Values estimated by a neural network for known or invented materials (not simulated directly):

ML-r2SCAN+rVV10 gives glassy silicon aluminum zirconium boron oxynitride (Al/(Si+Al+Zr+B) = 0.26, Zr/(Si+Al+Zr+B) = 0.11, B/(Si+Al+Zr+B) = 0.06, N/(N+O) = 0.18) (remark: a learned potential made the glass) a Young's modulus of 106 GPa. ML-RPBE gives the (100) surface of Ba2Zr3Nb4O18 (P21/c) an adsorption energy of H by RPBE of 0.81 eV. ML-r2SCAN meta-GGA gives orthorhombic CuPtSbS₂ (Cmc2₁, No. 36) a phonon-limited resistivity at 300 K of 70 μΩ cm. ML-r2SCAN meta-GGA predicts that tetragonal MnFe₂Te₃S (I4̄, No. 82) has a shear modulus of 11.9 GPa. ML-r2SCAN+rVV10 gives P63/mmc WS2(0001) on Ibam SiS2(010) (remark: this method failed a lab check) a work of separation of 0.21 J/m². ML-r2SCAN meta-GGA gives cubic ThFe₄As₁₂ (Im3̄, No. 204) an estimated band gap of 0.51 eV. ML-r2SCAN meta-GGA predicts that the (321) surface of BaSc4Pt3 (Im-3m) has a work function of 2.70 eV. ML-r2SCAN meta-GGA gives monoclinic Ti₂V₄Tc₅ (C2/m, No. 12) a formation energy of -0.45 eV/atom. ML-r2SCANh predicts that orthorhombic AuGeNbO₅ (Pca2₁, No. 29) has a static dielectric constant of 14.0. ML-r2SCAN+rVV10 gives BaCa4Te5 (I4/mmm) a formation energy of -1.93 eV/atom. ML-r2SCAN meta-GGA gives CrP₂/4H-SiC(0001̄) an interface energy of 1.76 J/m². ML-r2SCAN meta-GGA gives glassy Si₀.₃₈Al₀.₃₁Sr₀.₁₆Ti₀.₁₅O₁.₆₈₅ (remark: a learned potential made the glass) an estimated gap with tail states of 3.43 eV. ML-HSE06 with spin–orbit coupling gives the MgSe₀.₇₅S₀.₂₅/Hg₀.₃₁₂₅Mg₀.₆₈₇₅S₀.₈₇₅Te₀.₁₂₅ heterojunction, pseudomorphic on InP(001) (remark: this method failed a lab check) a hole barrier from the first layer into the second of -0.59 eV. ML-HSE06 hybrid DFT gives a (112) slab of tetragonal PbNi₂V₂O₈ (I4₁cd, No. 110) (from the bulk band edges) an ionization energy of 7.84 eV. ML-HSE06 hybrid DFT predicts that the (010) surface of Bi2CdO3(SeO4) (Pbcm) (from the bulk band edges) has an ionization energy of 7.22 eV. ML-r2SCAN+rVV10 with HSE06 band edges gives C on As's site in InAs (F-43m) (remark: further charges may be stable) a transition level above valence band (0/-1) of 0.02 eV. ML-r2SCAN meta-GGA predicts that As3BBi (C2/m) has a plasma frequency of 2.13 eV. ML-r2SCAN meta-GGA predicts that the palladium–copper anti-site defect pair in triclinic Cu₂Pd₃Te₄ (P1, No. 1) (charge: 0) has an energy to exchange two nearby atoms of 0.51 eV. ML-GW (G0W0 from r2SCAN) predicts that monoclinic KMgHF₂ (P2/m, No. 10) has an estimated band gap of 8.57 eV. ML-HSE06 with spin–orbit coupling predicts that the Hg₀.₁₂₅Mg₀.₈₇₅S₀.₁₈₇₅Se₀.₅Te₀.₃₁₂₅/In₀.₁₂₅Al₀.₈₇₅As₀.₄₃₇₅Sb₀.₅₆₂₅ heterojunction, pseudomorphic on Al₀.₅₆₂₅Ga₀.₄₃₇₅Sb(001) (remark: this method failed a lab check) has a hole barrier from the first layer into the second of -1.19 eV. ML-HSE06 hybrid DFT gives orthorhombic Cs₂Al₂Si₃O₁₀ (Fdd2, No. 43) an electronic permittivity of 2.35. ML-RPBE predicts that the (001) surface of Pd5CaSe2 (I4/mmm) has an adsorption energy of OH by RPBE of 1.62 eV. ML-DFT (PBEsol) gives cubic WNiPb (F4̄3m, No. 216) a shear modulus of 52 GPa. ML-r2SCAN meta-GGA gives a neutral Tb vacancy in tetragonal Tb₂Au₂Ge (P4/mbm, No. 127) (Tb-rich conditions) a formation energy of 3.25 eV. ML-r2SCAN meta-GGA gives BaDy2O4 (Pnma) (temperature: 300) a mean lattice thermal conductivity with one isotope of each element at 300 K by the Boltzmann equation in r2SCAN of 5.7 W/(m K). ML-r2SCAN meta-GGA gives tetragonal MgNi₄Zn₈ (I4/mmm, No. 139) an estimated band gap of 0.00 eV. ML-r2SCAN+D3 gives glassy As₀.₃Sb₀.₁₃S₀.₅₇ (remark: a learned potential made the glass) a formation energy of -0.09 eV/atom. ML-DD-RSH-CAM predicts that the O self-interstitial in rhombohedral ZnSnO₃ (R3̄c, No. 167) (remark: further charges may be stable) has a transition level above valence band (0/-1) of 3.79 eV. ML-r2SCAN+rVV10 gives glassy Ge₀.₃₁Sb₀.₀₄Te₀.₅₇Se₀.₀₈ (remark: a learned potential made the glass) a density of 5.35 g/cm³. an ML model of a learned potential predicts that glassy silicon scandium tantalum oxynitride (Sc/(Si+Sc+Ta) = 0.42, Ta/(Si+Sc+Ta) = 0.05, N/(N+O) = 0.3) has a density of 3.47 g/cm³. ML-r2SCAN meta-GGA gives Cr3Ge on c-BN(110) an interface energy of 4.07 J/m². ML-r2SCAN+rVV10 gives monoclinic Tl₅Br₂F₃ (C2/m, No. 12) an estimated band gap of 2.50 eV.